# Learned estimates of DFT results for known or invented materials (not first-principles results)

Sr0.5Pb0.5TiO3–AgTaO3 heterointerface, strained to LaLu0.5Y0.5O3 (001) by an ML model of a dielectric-dependent hybrid + spin-orbit coupling (remark: this method failed a lab check) => hole barrier from the first layer into the second 0.32 eV
single-layer BiOI on a HfN(100) electrode by ML-r²SCAN+rVV10 => unrelaxed work of separation 0.96 J/m²
β-AlGaO3/β-AlIn0.25Ga0.75O3 on β-Al0.75Ga1.25O3(010) by an ML model of a dielectric-dependent hybrid + spin-orbit coupling (remark: this method failed a lab check) => electron barrier from the first layer into the second -0.54 eV
hexagonal NbN(10-10) on top of SrZrN2(10-14) by ML-r²SCAN+rVV10 with HSE06 band edges (remark: this method failed a lab check) => electron barrier 0.43 eV
Ag2ZnSnTe3S (Cm) by ML-r²SCAN+rVV10 => predicted band gap 0.09 eV
C12H7NO3 (P-1) by ML-HSE06 => predicted band gap 2.82 eV
Sc2NiIr (P4/mmm), (110) surface by ML-RPBE => adsorption energy of S by RPBE -2.69 eV
In0.1875Ga0.8125As–Al0.5Ga0.5As heterointerface, strained to AlP0.75Sb0.25 (001) by ML-HSE06 + spin-orbit coupling (remark: this method failed a lab check) => electron barrier from the first layer into the second 0.53 eV
ScHf5 (Cmmm) by ML-r²SCAN => predicted band gap 0.00 eV
Fm-3m Ni(100) on P6322 BaAl2O4(0001) by ML-r²SCAN+rVV10 with HSE06 band edges (remark: this method failed a lab check) => electron barrier 1.95 eV
BaBiCuTe3 (Pnma), neutral Te vacancy, Te-rich by ML-r²SCAN+rVV10 => defect formation energy 1.98 eV
La0.5Bi0.5Sc0.25Lu0.75O3–SrZr0.75Sn0.25O3 heterointerface, strained to Ca0.5Pb0.5Zr0.5Hf0.5O3 (001) by an ML model of a dielectric-dependent hybrid + spin-orbit coupling (remark: this method failed a lab check) => hole barrier from the first layer into the second 1.38 eV
Cs2TiTe2S (P-1) by ML-r²SCAN+rVV10 => mean electron mass 5.0 electron masses
Cr2Mo2O9 (P-1), W_Mo center, in the growth that favours it most by ML-r²SCAN with HSE06 band edges (remark: further charges may be stable) => formation energy with Fermi level in mid gap 0.41 eV
Fm-3m BaSe(100) on F-43m BeS(110) by ML-r²SCAN+rVV10 with HSE06 band edges => valence offset (film less substrate) 1.28 eV
V3PtC (Pm-3m), (111) surface by ML-RPBE => adsorption energy of H by RPBE -0.75 eV
interface between Zn(0001) and rutile-structured TiO2(101) by ML-r²SCAN+rVV10 with HSE06 band edges => electron barrier 0.37 eV
Na4Zn7Sn6Sb10 (R3c), (11-20) surface by ML-r²SCAN => ionization potential 4.25 eV
PtIn2/c-BN(001) interface by ML-r²SCAN with HSE06 band edges (remark: this method failed a lab check) => electron barrier 3.27 eV
amorphous Ti84Hf9Zr7 oxide by ML-r²SCAN with HSE06's shift (remark: a learned potential made the glass; this method failed a lab check) => predicted Tauc gap 4.05 eV
InAs–In0.6875Ga0.3125P0.5Sb0.5 heterointerface, strained to InAs (001) by ML-HSE06 + spin-orbit coupling (remark: this method failed a lab check) => electron barrier from the first layer into the second 0.55 eV
(130)-oriented MgGe8 surface (Cmcm) by ML-r²SCAN => work function 4.48 eV
MnCoSi (I4mm) by ML-r²SCAN, quasi-harmonic to first order => mean linear thermal expansion at 300 K by r2SCAN 10.1 10⁻⁶/K
rhombohedral BaTiO3(11-20) covered by HfTe2(0001) by ML-r²SCAN+rVV10 (remark: this method failed a lab check) => work of separation 0.31 J/m²